The (210) surface of NbMnSb [Pnma] was studied in ML-r2SCAN, where its work function equals 4.2 eV. the Fe$_{7}$Li(101) surface [P4/mmm] was studied in ML-r2SCAN, where its work function equals 3.6 eV. Within ML-r2SCAN, the (11-20) surface of CaPd5 [P6/mmm] is found to have a work function of 4.3 eV. The (010) surface of CePd₂Si [No. 62] was studied in ML-r2SCAN, where its work function equals 3.6 eV. Within ML-r2SCAN, the Cu$_{2}$Ag$_{5}$AsPRh$_{5}$(110) surface [P4/mmm] is found to have a work function of 4.5 eV. the NiIn$_{2}$(210) surface [Fm-3m] was studied in ML-r2SCAN, where its work function equals 4.2 eV. Within ML-r2SCAN+rVV10, the Ho$_{3}$AlN(210) surface [Pm-3m] is found to have a work function of 3.3 eV. The (221) surface of Ta₆EuSb [No. 200] was studied in ML-r2SCAN, where its work function equals 3.5 eV.